Estimated by a model fitted to DFT

## rutile GeO2 [P42/mnm], complex of an Ag_Ge substitution and a F_O substitution
ML-HSE06 results
fixed-charge binding energy for Ag_Ge(0) + F_O(+1) → Ag_Ge–F_O(+1): 0.82 eV

## InGaZnO4 [P2/m], Sc on the Ga site paired with Zn replacing a Ga atom, an ordered alloy
surrogate HSE06 results
defect-pair binding energy for Sc_Ga(0) + Zn_Ga(0) → Sc_Ga–Zn_Ga(0): 0.07 eV